Machine-learning estimates, not calculations

Q: What does ML-predicted r2SCAN+rVV10 give for an Al (001) coating on TiO<sub>2</sub> (001) (brookite structure) (remark: this method failed a lab check: a work of adhesion's change between two substrates)?
A: The W<sub>sep</sub> is 1.32 J/m^2.

Q: What does ML-predicted r2SCAN+rVV10 give for a Pt (111) coating on MoSi<sub>2</sub> (110) (molybdenum disilicide structure) (remark: this method has passed no lab check, and failed one on pairs that react)?
A: The W<sub>sep</sub> is 4.23 J/m^2.

Q: What does ML-predicted r2SCAN+rVV10 give for NbGa<sub>3</sub> (101) (I4/mmm) on top of Nb<sub>3</sub>Si<sub>2</sub> (100) (P4/mbm)?
A: The W<sub>sep</sub> is 3.66 J/m^2.

Q: What does ML-predicted r2SCAN+rVV10 give for Pd (111) (Fm-3m) on top of TiRu (111) (Pm-3m)?
A: The W<sub>sep</sub> is 4.8 J/m^2.